# Approximate values from a learned model for materials that may not exist (not simulated directly)

With ML-r2SCAN with HSE06 band edges, we obtain for interstitial Sr in SrMg5As4 (space group P-3m1) (remark: further charges may be stable) a (0/+) level relative to the valence band maximum of 1.58 eV.

With ML-r2SCAN with HSE06 band edges, we obtain for Mg-site Al in Mg3ZnO4 (space group P-43m, cubic) (remark: further charges may be stable) a (0/+) level relative to the valence band maximum of 4.33 eV.

With ML-DD-RSH-CAM, we obtain for a F monovacancy in CoOF (space group R-3, rhombohedral) (remark: further charges may be stable) a (0/+) level relative to the valence band maximum of 2.80 eV.

With ML-PBE0, we obtain for Hf-site Nb in HfO2 (space group P21/c, monoclinic) (remark: further charges may be stable) a (0/+) level relative to the valence band maximum of 3.87 eV.

With ML-HSE06, we obtain for P vacancy in Al3InSi3GeP4 (space group P3m1) (remark: further charges may be stable) a (0/+) level relative to the valence band maximum of 0.50 eV.

With ML-HSE06, we obtain for Li-site Fe in Li4SiO4 (space group Cmcm, orthorhombic) (remark: further charges may be stable) a (0/+) level relative to the valence band maximum of 5.19 eV.

Calculations on Se-site Cl in GeAsSe (space group C2/m, monoclinic) with ML-r2SCAN+rVV10 with HSE06 band edges (remark: further charges may be stable) yield a (0/+) level relative to the valence band maximum of 0.66 eV.

Calculations on O-site Se in Cd2PaPuO8 (space group Cmmm, orthorhombic) with ML-r2SCAN with HSE06 band edges (remark: further charges may be stable) yield a (0/+) level relative to the valence band maximum of 1.41 eV.

With ML-r2SCAN with HSE06 band edges, we obtain for an interstitial H atom in InGaO3 (space group R-3, rhombohedral) (remark: further charges may be stable) a (0/+) level relative to the valence band maximum of 3.40 eV.

With ML-HSE06, we obtain for Mg on Na's site in NaPbB5O9 (space group P21/c) (remark: further charges may be stable) a (0/+) level relative to the valence band maximum of 4.60 eV.

Calculations on O-site F in La2Ag2O2TeSe (space group P4mm, tetragonal) with ML-r2SCAN with HSE06 band edges (remark: further charges may be stable) yield a (0/+) level relative to the valence band maximum of 2.04 eV.

With ML-HSE06, we obtain for an Ir interstitial in Na3Ca9Zr12Ir3O28 (space group P-1, triclinic) (remark: further charges may be stable) a (0/+) level relative to the valence band maximum of 0.52 eV.

Calculations on S-site Br in SrS3 (space group Aea2, orthorhombic) with ML-r2SCAN+rVV10 with HSE06 band edges (remark: further charges may be stable) yield a (0/+) level relative to the valence band maximum of 0.12 eV.

Calculations on Bi-site C in RbSnBi (space group C2221, orthorhombic) with ML-r2SCAN with HSE06 band edges (remark: further charges may be stable) yield a (0/+) level relative to the valence band maximum of 0.24 eV.

With ML-r2SCAN with HSE06 band edges, we obtain for an O monovacancy in Cs3RuO3 (space group Cmcm, orthorhombic) (remark: further charges may be stable) a (0/+) level relative to the valence band maximum of 1.09 eV.

With ML-r2SCAN with HSE06 band edges, we obtain for O-site F in AlVO4 (space group P-1, triclinic) (remark: further charges may be stable) a (0/+) level relative to the valence band maximum of 2.83 eV.

With ML-r2SCAN with HSE06 band edges, we obtain for Be-site Zn in BeSnAs2 (space group I-42d, tetragonal) (remark: further charges may be stable) a (0/+) level relative to the valence band maximum of 0.01 eV.

With ML-r2SCAN with HSE06 band edges, we obtain for Li on the Hf site in NaLi3HfO4 (space group I41/a, tetragonal) (remark: further charges may be stable) a (0/+) level relative to the valence band maximum of 1.37 eV.

Calculations on a C interstitial in C15H21NO3 (space group P21, monoclinic) with ML-r2SCAN with HSE06 band edges (remark: further charges may be stable) yield a (0/+) level relative to the valence band maximum of 1.71 eV.

Calculations on F vacancy in C32H28F6Br8O4Zn (space group P-1) with ML-DD-RSH-CAM (remark: further charges may be stable) yield a (0/+) level relative to the valence band maximum of 2.05 eV.

With ML-r2SCAN with HSE06 band edges, we obtain for a P monovacancy in OP2 (space group P21/c, monoclinic) (remark: further charges may be stable) a (0/+) level relative to the valence band maximum of 0.28 eV.

Calculations on Mg on Cu's site in LaCuS2 (space group P21/c) with ML-DD-RSH-CAM (remark: further charges may be stable) yield a (0/+) level relative to the valence band maximum of 2.53 eV.

Calculations on F-site S in Na2TiF6 (space group P321, trigonal) with ML-r2SCAN with HSE06 band edges (remark: further charges may be stable) yield a (0/+) level relative to the valence band maximum of 3.99 eV.

With ML-HSE06, we obtain for Al on Zn's site in Zn3Al2Se6 (space group R3) (remark: further charges may be stable) a (0/+) level relative to the valence band maximum of 2.77 eV.